Estimated by a model fitted to DFT

compound, space group, case, theory, remark, result
monoclinic HfO2, P21/c, extra Li atom between lattice sites next to P occupying one O site, ML-estimated HSE06, -, energy released by the reaction P_O(+5) + Li_i(+1) → P_O–Li_i(+6) -0.64 eV
rhombohedral LaAlO3, R-3c, As on La's site next to Mg on Al's site, ML-estimated HSE06, shallow levels aren't counted, ε(+2/+1) referenced to the valence band edge 0.27 eV
α-quartz SiO2, -, Fe_Si-I_O complex, estimated HSE06, shallow levels aren't counted, energy of the 0/-1 transition above the valence band top 6.88 eV
SiC, -, "Cd on Si moving with a neighbouring V_Si carrying total charge -2, 3C", ML-r2SCAN, -, rate-limiting migration barrier 4.09 eV
monoclinic ZrO2, -, K on Zr's site next to a vacancy of Zr, surrogate HSE06, -, binding energy (positive if they attract) (K_Zr(-3) + v_Zr(0) → K_Zr–v_Zr(-3)) 1.82 eV
bulk hexagonal BN, -, In at a B site next to Si on the B site, ML-estimated HSE06, shallow levels aren't counted, (+1/0) level measured from the valence band maximum 3.26 eV
alpha-SnO, P4/nmm, nearest-neighbor pair of a copper interstitial and aluminum substituting for tin, ML-estimated HSE06, -, reaction energy gain for Al_Sn(-1) + Cu_i(+1) → Al_Sn–Cu_i(0) 0.57 eV
"Hf0.5Zr0.5O2 in hafnia's polar orthorhombic form, with Hf and Zr in alternate (001) planes", -, nearest-neighbour pair of an extra N atom between lattice sites and one La atom in place of a host Hf atom, ML-estimated HSE06, shallow levels aren't counted, ε(+3/+2) above the valence band maximum 0.68 eV
monoclinic Ga2O3, -, Al_Ga-Se_O complex, ML-estimated HSE06, -, complex binding energy for total charge 0 -0.14 eV
wurtzite GaN, -, complex of S substituting for N and a W_Ga substitution, ML-HSE06, shallow levels aren't counted, energy of the +2/+1 transition above the valence band top 2.15 eV
bixbyite In2O3, -, Fe_i-H_i pair, ML-estimated HSE06, -, binding energy with the Fermi level at the conduction band's bottom 0.28 eV
alpha-Al2O3, R-3c, N on O's site next to interstitial Li, surrogate HSE06, -, binding energy (positive if they attract) (N_O(-1) + Li_i(+1) → N_O–Li_i(0)) 0.78 eV